A fitted model's guesses for known or invented materials

* Au3Cu/gallium arsenide (100) interface: ML-DFT (r2SCAN) energy per unit interface area 0.64 J m⁻²
* (20-1)-oriented Tb3Pt4Ga7 surface (C2/m): ML-DFT (r2SCAN) WF 4.06 eV
* Hf9Fe4Rh (P63/mmc), (10-10) surface: ML-RPBE DFT (RPBE) adsorption energy for O* -3.24 eV
* (10-1)-oriented InSb2S4Cl surface (C2/m): ML-DFT (r2SCAN) VBM depth below vacuum 6.10 eV
* (100)-oriented LaAlO3 surface (C2/m): an ML model of the study of adsorption in HSE06 (starting from r2SCAN's structures) HSE06 adsorption energy of F 1.74 eV
* SiTaAlOxNy glass (Si:Ta:Al = 51:32:17, O:N = 83:17): ML-DFT (r2SCAN) (remark: a learned potential made the glass) predicted gap with tail states 2.84 eV
* KRbAgBr6 (C2): ML-r2SCAN+rVV10 electron effective mass m* 9.2 m₀
* Ag2SnTeSe2 (Cmc21), antimony at the tin position: ML-hybrid DFT (HSE06) (remark: further charges may be stable) E(+/0) - E_VBM 0.31 eV
* TiRh3/silicon (110) interface: ML-r2SCAN with HSE06 band edges (remark: this method failed a lab check) electron barrier height 0.63 eV
* Ca2Ta2AlIr9 (P63/mmc), (11-20) surface: an ML model of the study of adsorption in HSE06 (starting from r2SCAN's structures) HSE06 adsorption energy of CO -2.54 eV
* Cs2Np2IO5F (R-3): ML-DFT (r2SCAN) electron effective mass m* 10.7 m₀
* Na2TaNbO4 (P-3m1): ML-hybrid DFT (HSE06) predicted VBM–CBM gap 2.05 eV
* amorphous Si63Al33Y4 oxynitride with 36% N: ML-r2SCAN with HSE06's shift (remark: a learned potential made the glass; this method failed a lab check) predicted Tauc gap 5.24 eV
* PbAs4Se7 (P-3m1), lead diffusing interstitially, ion charge: 2, path: the easiest: ML-r2SCAN+rVV10 on a learned potential's paths migration barrier E_m 0.71 eV
* Tb2AsO2 (I4/mmm), neutral vacant arsenic site, As-rich conditions: ML-DFT (r2SCAN) defect formation enthalpy ΔH_f 0.82 eV
* cubic nickel disilicide (111)/orthorhombic ditungsten carbide (101) stack: ML-r2SCAN+rVV10 (remark: this method failed a lab check) ideal work of separation 3.76 J m⁻²
* Mg(BF4)F (C2/c): ML-hybrid DFT (HSE06) high-frequency dielectric constant 1.86
* tetragonal PZT 50/50 (110) [perovskite (100)]/cubic aluminum phosphide (110) stack: ML-r2SCAN+rVV10 with HSE06 band edges valence band discontinuity ΔE_v (positive if higher in Pb2ZrTiO6) -1.61 eV
* stannite Ag2ZnSiS4, aluminum at the zinc position: ML-r2SCAN with HSE06 band edges (remark: further charges may be stable) E(+/0) - E_VBM 2.32 eV
* Ti2CCl2/ML lead iodide junction: ML-r2SCAN+rVV10 unrelaxed work of separation W_sep 0.19 J m⁻²
* Sr3Ti2VN6 (P21/m): ML-DFT (r2SCAN) bulk modulus K 113 GPa
* AgBeSb (P63mc): ML-DFT (r2SCAN) high-frequency dielectric constant 18.2
* CaScGaS4 (P212121): ML-DFT (r2SCAN) (remark: without LO-TO splitting) maximum zone-center phonon frequency (no LO-TO splitting) 405 cm-1
* ZrMo3In2C2 (P3m1): ML-DFT (r2SCAN) Drude plasma frequency 3.73 eV
* AlSiOxNy glass (Al:Si = 65:35, O:N = 71:29): ML-DFT (r2SCAN) (remark: a learned potential made the glass) energy of formation per atom -2.44 eV per atom
* glassy Fe73Hf10Si17: ML-DFT (r2SCAN) (remark: a learned potential made the glass) density ρ 8.23 g/cc
* SrMnMo2Si2O10 (P21): ML-DFT (r2SCAN) electron effective mass m* 8.5 m₀
* Mg2CuSi2 (C2/m): ML-DFT (r2SCAN) modulus of elasticity in shear 37.2 GPa
* NaAlO2 (R-3m), (11-20) surface, from the bulk band edges: ML-hybrid DFT (HSE06) VBM depth below vacuum 6.18 eV
* DyInZr2N2 (P63/mmc), neutral vacant nitrogen site, N-rich conditions: ML-DFT (r2SCAN) defect formation enthalpy ΔH_f 4.55 eV
* gallium antimonide/InAlAs (In fraction 0.25) (substrate: GaSb(001)): ML-HSE06+SOC (remark: this method failed a lab check) valence band discontinuity ΔE_v (positive if higher in GaSb) 0.74 eV
* Ag2NiGaF7 (Imma): ML-r2SCAN+U modulus of elasticity in shear 28.3 GPa